Crystal  Space group  System  Functional  Result
TiVO4  I41md  -  ML-PBEsol+U  max. longitudinal piezo coefficient e 2.07 C/m2
In4Pt  Cmce, #64  -  ML-r²SCAN+rVV10  ε2 at 0.5 eV excluding the intraband (Drude) term 103
CoPdO3  R-3c, #167  -  ML-r²SCAN+U  in-plane (ab) electron effective mass 1.60 m_0
Sc3Co3TeS2O18  P-1, #2  -  ML-r²SCAN+U  DOS effective mass m*_DOS (holes) 10.2 m_0
Y3CrC3  Cm, #8  -  ML-DFT (r2SCAN)  energy advantage of parallel spin alignment over the best alternative arrangement -3 meV per magnetic atom
YSiO  Cmcm  -  ML-DFT (r2SCAN)  electronic density of states at the Fermi level N(EF) 0.157 per eV per atom
YMnZn  P4/nmm, #129  -  ML-DFT (r2SCAN)  vib. free energy (50 K) 25.0 meV/atom
P6_3/mmc Hf (10-10) on P6_3/mmc Ru (0001)  -  -  ML-r²SCAN+rVV10  work function difference (Hf minus Ru) -1.17 eV
GaAs0.6875P0.3125/Si on In0.625Ga0.375P(001)  -  -  ML-HSE06 with spin–orbit coupling  estimated band gap of GaAs0.6875P0.3125 1.35 eV
V15O16  P1, #1  -  ML-r²SCAN+U  DOS effective mass m*_DOS (holes) 9.9 m_0
N2H3P3  P21/m  -  ML-r²SCAN+rVV10 shifted to the HSE06 gap  direct-transition absorption coefficient α(589 nm) 0.0 per μm
CaAl4  Cmmm, #65  -  ML-DFT (r2SCAN)  volume 20.5 Å^3/atom
LaIrAl4  P6_122, #178  -  ML-DFT (r2SCAN)  visible transmittance T_vis at a film thickness of 10 nm 19.2 %
In5Bi  Cmmm  -  ML-DFT (r2SCAN)  intensity reflection coefficient at 650 nm 83.3 %
CaMg56Zr3Ni4  Amm2, #38  -  ML-DFT (r2SCAN)  average interband ε₂ between 800 and 2500 nm 72.6
Hf2AgAu  P4mm, #99  -  ML-DFT (r2SCAN)  ε2 at 0.75 eV excluding the intraband (Drude) term 9.5
MgTa3Ir4  P4/mmm, #123  -  ML-DFT (r2SCAN)  crystal density 17.8 g/cm^3
MgInO3  P-1, #2  -  ML-r²SCAN+U shifted to the HSE06 gap  double refraction at long wavelengths 0.143
Na5LiBr6  C2/m  -  ML-DFT (r2SCAN)  band gap Eg neglecting spin-orbit coupling (r2SCAN) 5.20 eV
Zr4GeC3  P63/mmc  -  ML-DFT (r2SCAN)  elastic stiffness constant C33 336 GPa
NiAuTe4  R3m, #160  -  ML-DFT (r2SCAN)  transverse elastic wave velocity vt 1.54 km s⁻¹
Ba2RaEuRhO6  Pc  at 300 K  ML-DFT (r2SCAN)  frequency at 50% cumulative lattice thermal conductivity 40.2 cm^-1
KNaLa2Br8  P2/m, #10  -  ML-r²SCAN+rVV10  E_CB2 − E_CB1 0.03 eV
Sr2TeSe3SO3  C2/c, #15  -  ML-DFT (r2SCAN)  Fröhlich coupling constant α for holes 3.4